# Values estimated by a neural network for possibly hypothetical materials

| Formula | Space group | Theory | Smallest principal Drude plasma energy ħω_p [eV] |
|---|---|---|---|
| LaMn3Pt | P63/mmc | ML-r2SCAN meta-GGA | 1.83 |
| Al2Pd3Sr | Cmcm | ML-r2SCAN meta-GGA | 3.05 |
| Pd4Pt2Au3 | C2/m | ML-r2SCAN meta-GGA | 4.45 |
| AuRh2Sr2 | P4/mbm | ML-r2SCAN meta-GGA | 2.11 |
| AlBa2Cu | R3m | ML-r2SCAN+rVV10 | 1.88 |
| Al10LaLi2Y | P4/mmm | ML-r2SCAN meta-GGA | 4.47 |
| IrPt5 | C2/m | ML-r2SCAN meta-GGA | 6.28 |
| GaMg3 | C2/c | ML-r2SCAN meta-GGA | 5.79 |